# ML estimates for known or invented materials (not calculations)

ML-r2SCAN predicts that YAg on Si(001) has an interfacial energy of -0.45 J/m2.